La2Mg3Cu9 (C222) by ML-r2SCAN meta-GGA → predicted bandgap 0.00 eV
FrNiP3O9 (R32) by ML-r²SCAN+U → predicted bandgap 4.87 eV